- chalcopyrite BeGeP₂, temperature: 300: ML-r2SCAN+rVV10 mean lattice thermal conductivity with one isotope of each element at 300 K by the Boltzmann equation in r2SCAN 81 W/(m K)
- Sr₂TlNb₄SbO₈ (space group P1, No. 1), temperature: 300: ML-r²SCAN mean lattice thermal conductivity with one isotope of each element at 300 K by the Boltzmann equation in r2SCAN 5.2 W/(m K)
- Zn₅S₄Se (space group P3m1, No. 156), at 300 K: ML-r2SCAN+rVV10 isotopically pure lattice thermal conductivity 20.2 W/(m K)
- Ge₂SeS (space group P2₁/m, No. 11): ML-r²SCAN mean lattice thermal conductivity with one isotope of each element at 300 K by the Boltzmann equation in r2SCAN 4.0 W/(m K)
- Al2CS (space group R-3m), temperature: 300: ML-r2SCAN+rVV10 mean lattice thermal conductivity with one isotope of each element at 300 K by the Boltzmann equation in r2SCAN 71 W/(m K)
- Na₄Ga₃Ge₃O₁₂(LaH₄) (space group P4̄3n, No. 218), at 300 K: ML-r²SCAN isotopically pure lattice thermal conductivity 2.40 W/(m K)
- BiPtSbO₆ (space group P312, No. 149), at 300 K: ML-r2SCAN+rVV10 isotopically pure lattice thermal conductivity 8.1 W/(m K)
- Ba2Ta2O7 (space group P-1): ML-r²SCAN mean lattice thermal conductivity with one isotope of each element at 300 K by the Boltzmann equation in r2SCAN 1.49 W/(m K)
- Tl2NiGeO5 (space group P21), at 300 K: ML-r2SCAN+U isotopically pure lattice thermal conductivity 1.03 W/(m K)
- BaMgInF₇ (space group P2/c, No. 13), at 300 K: ML-r²SCAN isotopically pure lattice thermal conductivity 1.55 W/(m K)
- AlGe₂As (space group Pmm2, No. 25), at 300 K: ML-r2SCAN+rVV10 isotopically pure lattice thermal conductivity 34 W/(m K)
- InGaS₃ (space group Pnnm, No. 58): ML-r2SCAN+rVV10 mean lattice thermal conductivity with one isotope of each element at 300 K by the Boltzmann equation in r2SCAN 4.0 W/(m K)
- K₂NaAlAs₂ (space group Ibam, No. 72): ML-r²SCAN mean lattice thermal conductivity with one isotope of each element at 300 K by the Boltzmann equation in r2SCAN 2.27 W/(m K)
- AgSr₂FeTe₄ (space group Pmn2₁, No. 31), temperature: 300: ML-r2SCAN+rVV10 mean lattice thermal conductivity with one isotope of each element at 300 K by the Boltzmann equation in r2SCAN 0.56 W/(m K)
- BaPt2C3N2 (space group R32), at 300 K: ML-r²SCAN isotopically pure lattice thermal conductivity 3.5 W/(m K)
- Ag₆Zn₃P₄Se₉S₃ (space group R3, No. 146): ML-r²SCAN mean lattice thermal conductivity with one isotope of each element at 300 K by the Boltzmann equation in r2SCAN 0.39 W/(m K)
- Cs₂Rb₂PdPtS₄ (space group P1̄, No. 2), temperature: 300: ML-r2SCAN+rVV10 mean lattice thermal conductivity with one isotope of each element at 300 K by the Boltzmann equation in r2SCAN 0.69 W/(m K)
- Be₂BPN₄ (space group I4̄2m, No. 121): ML-r²SCAN mean lattice thermal conductivity with one isotope of each element at 300 K by the Boltzmann equation in r2SCAN 182 W/(m K)
- GeTeSe (space group P4̄, No. 81), at 300 K: ML-r2SCAN+rVV10 isotopically pure lattice thermal conductivity 1.83 W/(m K)
- ZnSnAsP (space group I2₁2₁2₁, No. 24): ML-r²SCAN mean lattice thermal conductivity with one isotope of each element at 300 K by the Boltzmann equation in r2SCAN 24.1 W/(m K)
- MgZnBeS3 (space group Cm), at 300 K: ML-r²SCAN isotopically pure lattice thermal conductivity 16.1 W/(m K)
- Cd2SnGeP4 (space group I-4): ML-r²SCAN mean lattice thermal conductivity with one isotope of each element at 300 K by the Boltzmann equation in r2SCAN 14.8 W/(m K)
- La₄C₉ (space group R3c, No. 161): ML-r2SCAN+rVV10 mean lattice thermal conductivity with one isotope of each element at 300 K by the Boltzmann equation in r2SCAN 2.53 W/(m K)
- RbLa₅O₅Te₃ (space group P4/nmm, No. 129): ML-r²SCAN mean lattice thermal conductivity with one isotope of each element at 300 K by the Boltzmann equation in r2SCAN 4.0 W/(m K)
- KNa₂MgFe₂O₈ (space group P3m1, No. 156), at 300 K: ML-r2SCAN+U isotopically pure lattice thermal conductivity 1.74 W/(m K)
- MgSn(BO3)2 (space group R-3), at 300 K: ML-r²SCAN isotopically pure lattice thermal conductivity 16.4 W/(m K)
- AgScSiTe₄ (space group P2₁2₁2₁, No. 19), temperature: 300: ML-r2SCAN+rVV10 mean lattice thermal conductivity with one isotope of each element at 300 K by the Boltzmann equation in r2SCAN 0.78 W/(m K)
- Cs₂Gd₆N₂Te₇ (space group C2/m, No. 12), at 300 K: ML-r²SCAN isotopically pure lattice thermal conductivity 0.85 W/(m K)
- Co2C3O8 (space group C2/c), at 300 K: ML-r2SCAN+U isotopically pure lattice thermal conductivity 4.0 W/(m K)
- Fr4Hg3ZnIn2Al2Te12 (space group C2/c), temperature: 300: ML-r²SCAN mean lattice thermal conductivity with one isotope of each element at 300 K by the Boltzmann equation in r2SCAN 0.240 W/(m K)
- Y₁₃Au₃O₂₄ (space group C2, No. 5), at 300 K: ML-r²SCAN isotopically pure lattice thermal conductivity 6.6 W/(m K)
- Na2LiLu3Si3O12 (space group I-42d): ML-r²SCAN mean lattice thermal conductivity with one isotope of each element at 300 K by the Boltzmann equation in r2SCAN 2.43 W/(m K)